Estimates for ideal, clean interfaces

| Formula | Functional | Remark | Interfacial work of separation [J/m2] |
|---|---|---|---|
| tetragonal TaP(103)/monoclinic Ta2O5(110) | ML-r2SCAN+rVV10 | this method failed a lab check: work of separation | 0.92 |
| orthorhombic SnS(100)/rhombohedral B6O(10-11) | ML-r2SCAN+rVV10 | - | 1.65 |
| W(110) deposited on VSi2(0001) | ML-r2SCAN+rVV10 | this method has passed no lab check, and failed one on pairs that react | 5.36 |
| Fm-3m TaC(100) on Cmcm TlI(001) | ML-r2SCAN+rVV10 | this method failed a lab check: work of separation | 0.72 |
| cubic ScAs(100)/tetragonal Sn(100) | ML-r2SCAN+rVV10 | - | 0.88 |
| hexagonal AuSn(10-10)/hexagonal MgB2(10-11) | ML-r2SCAN+rVV10 | - | 1.45 |
| cubic Nb3Te(100)/cubic NdSb(100) | ML-r2SCAN+rVV10 | - | 1.86 |
| Ga(010) on Nb2O5(110) (B-type pentoxide structure) | ML-r2SCAN+rVV10 | this method failed a lab check: a work of adhesion's change between two substrates | 0.89 |
| Pm-3m LuMg(111) on R-3m MgB9N(0001) | ML-r2SCAN+rVV10 | this method failed a lab check: work of separation | 3.2 |
| cubic PbTe(100)/orthorhombic InBr(010) | ML-r2SCAN+rVV10 | - | 0.36 |
| hexagonal NbGe2(10-10)/orthorhombic MgSiN2(100) | ML-r2SCAN+rVV10 | this method failed a lab check: work of separation | 2.4 |
| cubic Ac(111)/hexagonal TaS2(0001) | ML-r2SCAN+rVV10 | - | 2.49 |
| cubic ScSb(100)/tetragonal CoGa3(001) | ML-r2SCAN+rVV10 | - | 1.92 |
| P21/c Pt5Se4(001) on Pnma Cr3C2(100) | ML-r2SCAN+rVV10 | - | 2.75 |
| cubic YNi2(111)/tetragonal HfH2(101) | ML-r2SCAN+rVV10 | - | 2.42 |
| cubic Li(110)/cubic TaRuSb(100) | ML-r2SCAN+rVV10 | this method failed a lab check: work of separation | 1.91 |
| orthorhombic Ti6Ge5(010)/rhombohedral TlBiS2(10-11) | ML-r2SCAN+rVV10 | this method failed a lab check: work of separation | 1.33 |
| rhombohedral PtTe(0001)/orthorhombic GeF2(101) | ML-r2SCAN+rVV10 | this method failed a lab check: work of separation | 0.21 |
| P63/mmc TaS2(0001) on I4/mcm CuAl2(101) | ML-r2SCAN+rVV10 | - | 1.33 |
| tetragonal Ba2Nb5O9(001)/tetragonal CdSnP2(100) | ML-r2SCAN+rVV10 | this method failed a lab check: work of separation | 0.87 |
| I4/mmm K2HgO2(001) on P4/nmm LaCuOSe(102) | ML-r2SCAN+rVV10 | - | 0.59 |
| cubic ScRh3(100)/tetragonal Cu2ZnSnSe4(001) | ML-r2SCAN+rVV10 | this method failed a lab check: work of separation | 2.72 |
| cubic ThNiSn(110)/orthorhombic Bi2S3(100) | ML-r2SCAN+rVV10 | - | 1.65 |
| cubic RbCl(100)/tetragonal BaHBr(001) | ML-r2SCAN+rVV10 | - | 0.34 |
| Pnma CaH2(011) on Pnma YScO3(001) | ML-r2SCAN+rVV10 | - | 1.96 |
| P4/mmm TiAl(001) on P63/mmc ScTe(10-10) | ML-r2SCAN+rVV10 | - | 1.54 |
| hexagonal Nb2AlC(0001)/tetragonal Ti2N(210) | ML-r2SCAN+rVV10 | - | 4.63 |
| cubic ThGe(100)/orthorhombic Ba2ZnAs2(010) | ML-r2SCAN+rVV10 | this method failed a lab check: work of separation | 0.71 |
| Fm-3m NiSi2(110) on P6/mmm LaGa2(0001) | ML-r2SCAN+rVV10 | - | 2.64 |
| Cmce Ta3I7(001) on R-3m RbLaO2(10-14) | ML-r2SCAN+rVV10 | - | 0.3 |
| orthorhombic YGe3(001)/orthorhombic Y3Ge5(011) | ML-r2SCAN+rVV10 | - | 1.72 |
| hexagonal MnBi(10-10)/cubic ZnSe2(100) | ML-r2SCAN+rVV10 | this method failed a lab check: work of separation | 1.16 |